formula  method  remark  work of separation [J m-2]
hexagonal GaN(11-20)/pyrochlore La2Sn2O7(100)  ML-r2SCAN+rVV10  this method failed a lab check  1.69
P21/m HfS3(001) on Pm-3m BaSnO3(110)  ML-r2SCAN+rVV10  this method failed a lab check  0.35
tetragonal Bi2OS2(001)/cubic LiI(100)  ML-r2SCAN+rVV10  this method failed a lab check  0.33
NaCl-type HoN(100)/trigonal Ge2Sb2Te5(0001)  ML-r2SCAN+rVV10  this method failed a lab check  0.52
α-Al(110)/monoclinic La2SiO5(10-1)  ML-r2SCAN+rVV10  this method failed a lab check  1.00
hexagonal MnAs(10-10)/rhombohedral perovskite CsGeI3(11-20)  ML-r2SCAN+rVV10  this method failed a lab check  0.31
orthorhombic CuSe2(010)/cubic Cs2TeCl6(110)  ML-r2SCAN+rVV10  this method failed a lab check  0.21
Fm-3m Co2FeGa(110) on C2/c Nb2O5(100)  ML-r2SCAN+rVV10  this method failed a lab check  1.33